A fitted model's guesses for real and hypothetical materials:

## β-Al0.5In0.5GaO3/β-AlGaO3 on β-Ga2O3(010)
an ML model of a dielectric-dependent hybrid+SOC results
remark: this method failed a lab check
hole barrier from the first layer into the second: 0.22 eV

## Ru(0001)–single-layer Bi2Te3 interface
ML-r²SCAN+rVV10 with HSE06 band edges results
remark: this method failed a lab check
electron barrier: -0.72 eV

## Re2P on diamond(110)
ML-r²SCAN with HSE06 band edges results
remark: this method failed a lab check
electron barrier: 4.40 eV

## F-43m GaN(110) on C2/c ZnSiO3(110)
ML-r²SCAN+rVV10 results
remark: this method failed a lab check
work of separation: 1.51 J/m²

## As2PPt3 (10-12) surface (P-62m)
ML-r2SCAN results
surface energy: 0.53 J/m²

## Mg2Al2Se5 (P-3m1), N on Se's site, in the growth that favours it most
ML-r²SCAN with HSE06 band edges results
remark: further charges may be stable
formation energy with Fermi level in mid gap: 1.43 eV

## interface of AgTaO3 with SrSnO3 (substrate: AgTaO3(001))
an ML model of a dielectric-dependent hybrid+SOC results
remark: this method failed a lab check
hole barrier from the first layer into the second: 1.26 eV

## Ru4TaTi3 (I4/mmm)
ML-r2SCAN results
resistivity at 300 K: 12.7 μΩ cm

## B4O8Si (Pba2)
ML-r2SCAN results
remark: without LO-TO splitting
top optical phonon: 1329 cm⁻¹

## Ag2GaInTe4 (I-4), Mg(Ga) center
ML-r²SCAN+rVV10 with HSE06 band edges results
remark: further charges may be stable
transition level above valence band (0/-1): 0.03 eV

## amorphous As55Ta45 oxide
ML-r2SCAN results
remark: a learned potential made the glass
formation energy: -2.36 eV/atom

## amorphous Si69La18Al13 oxynitride with 10% N
an ML model of a learned potential results
density: 3.21 g/cm³

## Si0.66Ba0.34O0.745N0.61 glass
ML-r²SCAN+rVV10 results
remark: a learned potential made the glass
density: 3.94 g/cm³

## Cr(110) on tugarinovite-structured MoO2(100)
ML-r²SCAN+rVV10 results
remark: this method failed a lab check
work of separation: 2.73 J/m²

## BaBi4BrLaO8 (P1)
ML-HSE06 results
predicted band gap: 2.53 eV

## monolayer WS2 on Cr(110)
ML-r²SCAN+rVV10 results
unrelaxed work of separation: 1.73 J/m²